Estimates, from a fitted model

Columns: ML-estimated enthalpy of formation [eV per atom]; ML-estimated highest zone-centre phonon frequency [cm⁻¹]; ML-estimated thermal conductivity [W m⁻¹ K⁻¹]
Cs6Tb2CdBr14 | -2.05 193 0.34
PbCs2Br4 | -1.59 119 0.35
CdY2CsNCl6 | -2.14 547 0.65
Cs3Ta0.96Ir0.04N8O24 | -0.81 1568 1.3
NiEr2N4 | -1.07 851 5.4
BaPrO5As | -2.90 828 1.9
Sr2Zn2As4CuO5 | -1.58 629 1.7
SmMgFe2 (Fm-3m) | -0.04 293 7.3